Machine-learning estimates, not calculations

Crystal	Space group	System	Method	Remark	Result
anatase (titanium(IV) oxide)	-	defect pair of Zn on the Ti site and a Cl interstitial defect	ML-estimated HSE06 hybrid DFT	-	binding energy (positive if they attract) (Zn_Ti(-2) + Cl_i(+1) → Zn_Ti–Cl_i(-1)) 0.72 eV
Ge	Fd-3m	Se migration by the vacancy mechanism, diamond-cubic, on Ge's site, paired with a vacancy of Ge, charge +1	surrogate HSE06 hybrid DFT	-	migration barrier 1.54 eV
monoclinic HfO2	P21/c	Ta on Hf's site next to W on Hf's site	ML-HSE06 hybrid DFT	-	binding energy (positive if they attract) (Ta_Hf(0) + W_Hf(0) → Ta_Hf–W_Hf(0)) 0.11 eV
monoclinic zirconium(IV) oxide	-	defect pair of Sr on the Zr site and Te on the O site	ML-predicted HSE06 hybrid DFT	shallow levels aren't counted	transition level above valence band (+4/+2) 1.22 eV
CuAu-type In0.5Ga0.5As	-	defect pair of P on the In site and Si on the In site, ordered alloy structure	ML-HSE06 hybrid DFT	-	binding energy (positive if they attract) (between neutral defects) 0.16 eV
nickel disilicide (NiSi2)	Fm-3m	migration of the H interstitial, fluorite-type	ML-predicted r2SCAN meta-GGA	-	migration barrier 0.5 eV
ordered Hf0.5Zr0.5O2	Pc	defect pair of Be on the Hf site and Fe on the Hf site, ordered alloy structure	surrogate HSE06 hybrid DFT	-	binding energy (positive if they attract) (between neutral defects) 0.82 eV
h-boron nitride	P63/mmc	defect pair of Mg on the B site and a Mn interstitial defect	ML-HSE06 hybrid DFT	-	binding energy (positive if they attract) (Mg_B(0) + Mn_i(+2) → Mg_B–Mn_i(+2)) 2.08 eV
zinc monoselenide (ZnSe)	F-43m	migration of the Mn interstitial, zinc-blende, singly positive	surrogate HSE06 hybrid DFT	-	migration barrier 0.44 eV
2H-WSe2	P63/mmc	interstitial H next to interstitial N	ML-predicted HSE06 hybrid DFT	-	binding energy (positive if they attract) (between neutral defects) 2.04 eV
rutile GeO2	P42/mnm	Zr on Ge's site next to interstitial C	ML-estimated HSE06 hybrid DFT	-	binding energy (positive if they attract) (Zr_Ge(0) + C_i(+1) → Zr_Ge–C_i(+1)) 0.31 eV
aluminum(III) oxide (Al2O3)	R-3c	migration of the Ge interstitial, corundum, doubly positive	surrogate r2SCAN meta-GGA	-	migration barrier 2.46 eV
wurtzite GaN	P63mc	Y on Ga's site next to a vacancy of Ga	ML-predicted HSE06 hybrid DFT	shallow levels aren't counted	transition level above valence band (-1/-2) 1.8 eV
nickel (Ni)	Fm-3m	diffusion of the Li_{Ni}-V_{Ni} complex, fcc	ML-estimated r2SCAN meta-GGA	-	migration barrier 1.1 eV
4H-carborundum	P63mc	defect pair of Ag on the C site and vanadium on the Si site	surrogate HSE06 hybrid DFT	shallow levels aren't counted	transition level above valence band (-2/-3) 3.02 eV
c-elemental silicon	-	defect pair of F at a substitutional site and a vanadium interstitial defect	ML-HSE06 hybrid DFT	-	binding energy (positive if they attract) (F_Si(0) + vanadium_i(+1) → F_Si–vanadium_i(+1)) 2.05 eV
elemental rhodium (Rh)	Fm-3m	diffusion of the Ca_{Rh}-V_{Rh} complex, fcc	ML-r2SCAN meta-GGA	-	migration barrier 2.08 eV
c-diindium trioxide	-	defect pair of Cl on the O site and Ta on the In site	ML-estimated HSE06 hybrid DFT	-	binding energy (positive if they attract) (between neutral defects) -0.98 eV
zinc-blende SiGe	F-43m	vacancy of Ge next to interstitial vanadium (V, which isn't a vacancy), an ordered alloy	surrogate HSE06 hybrid DFT	-	binding energy (positive if they attract) (between neutral defects) 2.95 eV
indium monophosphide (InP)	F-43m	migration of the H interstitial, zinc-blende, singly negative	ML-predicted HSE06 hybrid DFT	-	migration barrier 1.12 eV
Pt	Fm-3m	I migration by the vacancy mechanism, fcc, on Pt's site, paired with a vacancy of Pt	ML-r2SCAN meta-GGA	-	migration barrier 1.2 eV
wurtzite aluminium nitride	-	defect pair of W on the Al site and a N vacancy	ML-estimated HSE06 hybrid DFT	-	binding energy (positive if they attract) (W_Al(+3) + v_N(+1) → W_Al–v_N(+4)) -1.15 eV
2H-WS2	P63/mmc	Ga on W's site next to a vacancy of W	surrogate HSE06 hybrid DFT	shallow levels aren't counted	transition level above valence band (-1/-2) 0.59 eV
cubic diamond (carbon)	-	defect pair of Bi at a substitutional site and a F interstitial defect	ML-predicted HSE06 hybrid DFT	-	binding energy (positive if they attract) (Bi_C(0) + F_i(-1) → Bi_C–F_i(-1)) 0.8 eV